Estimates for ideal, clean interfaces

compound; functional; remark; work of separation [J/m²]
I4/mcm Mo5Si3(100) on P-421m AgYTe2(001); ML-predicted r2SCAN+rVV10; this method failed a lab check: work of separation; 1.66
monoclinic Cu6Sn5(110)/cubic HfC(100) interface; ML-predicted r2SCAN+rVV10; -; 2.06
P63/mmc Ru(0001) on Pm-3m VRh3(100); ML-predicted r2SCAN+rVV10; -; 5.49
hexagonal Mg(0001)/rhombohedral LaAlO3(11-20) interface; ML-predicted r2SCAN+rVV10; this method failed a lab check: work of separation; 0.93
Pm-3m AuZn(110) on I-42m Cu2CdSiTe4(001); ML-predicted r2SCAN+rVV10; this method failed a lab check: work of separation; 0.92
cubic Ni3Si(100)/cubic LaBi(100) interface; ML-predicted r2SCAN+rVV10; -; 2.48
tetragonal Ta2Si(101)/hexagonal Pt2Si3(10-10) interface; ML-predicted r2SCAN+rVV10; -; 3.33
orthorhombic Pd2B(010)/cubic Xe(100) interface; ML-predicted r2SCAN+rVV10; this method failed a lab check: work of separation; 0.28
tetragonal Sn(101)/tetragonal GeO2(100) interface; ML-predicted r2SCAN+rVV10; this method failed a lab check: work of separation; 0.47
Fm-3m KCl(110) on P42/mnm TiO2(110); ML-predicted r2SCAN+rVV10; -; 0.6
cubic RhSi(100)/cubic Ni(110) interface; ML-predicted r2SCAN+rVV10; -; 4.2
cubic AlAs(111)A/cubic Na2O(111) interface; ML-predicted r2SCAN+rVV10; -; 1.55